At the ML-HSE06 hybrid DFT level, the (101) surface of MgSnO2F2 (Pmma) (from the bulk band edges) shows an ionization energy of 8.52 eV. At the ML-r2SCAN meta-GGA level, a (011)-oriented surface of monoclinic FeZr2SeS2O12 (No. 3) (from the bulk band edges) shows an ionization energy of 6.15 eV. According to ML-HSE06 hybrid DFT, the (201) surface of Cd4ZnS5 (C2/m) (from the bulk band edges) has an ionization energy of 6.37 eV. According to ML-HSE06 hybrid DFT, a (40-1)-oriented surface of monoclinic Sr(BF4)2 (strontium tetrafluoroborate) (No. 12) (from the bulk band edges) has an ionization energy of 11.31 eV. At the ML-r2SCAN+rVV10 level, the (0001) surface of MgHfSe3 (R-3) (from the bulk band edges) shows an ionization energy of 6.38 eV. According to ML-r2SCAN+rVV10, a (110)-oriented surface of orthorhombic Bi2Cu4ScSbS8 (No. 42) (from the bulk band edges) has an ionization energy of 5.05 eV. According to ML-HSE06 hybrid DFT, a (210)-oriented surface of tetragonal K6SF4 (No. 128) (from the bulk band edges) has an ionization energy of 2.95 eV. According to ML-HSE06 hybrid DFT, the (001) surface of Ba3Se4O11 (Cm) (from the bulk band edges) has an ionization energy of 6.16 eV. According to ML-HSE06 hybrid DFT, a (11-1)-oriented surface of triclinic Zr3HfO8 (No. 1) (from the bulk band edges) has an ionization energy of 7.23 eV. At the ML-HSE06 hybrid DFT level, a (103)-oriented surface of tetragonal Tl3Mg3LuTe4Se2 (No. 112) (from the bulk band edges) shows an ionization energy of 5.13 eV. At the ML-HSE06 hybrid DFT level, a (01-11)-oriented surface of trigonal Lu2O2S (lutetium oxysulfide) (No. 164) (from the bulk band edges) shows an ionization energy of 6.11 eV. According to ML-r2SCAN meta-GGA, the (110) surface of KAg(SO4)2 (P-1) (from the bulk band edges) has an ionization energy of 7.79 eV. According to ML-r2SCAN meta-GGA, a (001)-oriented surface of orthorhombic AlPO4 (aluminum phosphate) (No. 60) (from the bulk band edges) has an ionization energy of 9.11 eV. At the ML-HSE06 hybrid DFT level, a (130)-oriented surface of orthorhombic Na4BaS3 (No. 63) (from the bulk band edges) shows an ionization energy of 4.64 eV. At the ML-HSE06 hybrid DFT level, a (11-23)-oriented surface of rhombohedral OsCa3NaO6 (No. 167) (from the bulk band edges) shows an ionization energy of 4.80 eV. At the ML-r2SCAN+U level, a (10-14)-oriented surface of rhombohedral PbNiF6 (No. 148) (from the bulk band edges) shows an ionization energy of 9.74 eV. At the ML-HSE06 hybrid DFT level, a (0001)-oriented surface of palmierite-type strontium orthovanadate (from the bulk band edges) shows an ionization energy of 5.48 eV. At the ML-HSE06 hybrid DFT level, a (001)-oriented surface of orthorhombic AlIn3Sb4 (No. 19) (from the bulk band edges) shows an ionization energy of 4.74 eV. At the ML-HSE06 hybrid DFT level, the (010) surface of Tl3TaO4 (Imm2) (from the bulk band edges) shows an ionization energy of 5.79 eV. At the ML-r2SCAN meta-GGA level, a (0001)-oriented surface of trigonal ZrLiRbF6 (No. 163) (from the bulk band edges) shows an ionization energy of 8.08 eV. At the ML-r2SCAN meta-GGA level, the (0001) surface of Cs2RuTe3O12 (R-3m) (from the bulk band edges) shows an ionization energy of 4.23 eV. At the ML-r2SCAN meta-GGA level, a (101)-oriented surface of monoclinic AlBi2YSr4O12 (No. 15) (from the bulk band edges) shows an ionization energy of 5.66 eV. At the ML-r2SCAN+rVV10 level, a (11-20)-oriented surface of trigonal CdZnSe2 (No. 156) (from the bulk band edges) shows an ionization energy of 5.84 eV. At the ML-r2SCAN meta-GGA level, the (100) surface of MnMoO4 (Cmm2) (from the bulk band edges) shows an ionization energy of 6.18 eV. According to ML-r2SCAN meta-GGA, a (211)-oriented surface of tetragonal CuGaS2 (copper gallium sulfide) (No. 140) (from the bulk band edges) has an ionization energy of 5.28 eV. At the ML-r2SCAN+rVV10 level, a (010)-oriented surface of monoclinic AlAgSSe (No. 9) (from the bulk band edges) shows an ionization energy of 6.13 eV. According to ML-r2SCAN meta-GGA, a (001)-oriented surface of monoclinic Rb2NaCoC6N6 (No. 14) (from the bulk band edges) has an ionization energy of 7.20 eV. According to ML-r2SCAN+rVV10, a (110)-oriented surface of monoclinic InTeSe (No. 14) (from the bulk band edges) has an ionization energy of 5.29 eV. According to ML-r2SCAN meta-GGA, the (001) surface of BaSrCuO3 (Immm) (from the bulk band edges) has an ionization energy of 2.12 eV. According to ML-HSE06 hybrid DFT, a (110)-oriented surface of orthorhombic Ag2TeS3 (No. 36) (from the bulk band edges) has an ionization energy of 6.07 eV. At the ML-HSE06 hybrid DFT level, the (001) surface of YMg2Ta3TiO13 (Cmm2) (from the bulk band edges) shows an ionization energy of 7.28 eV.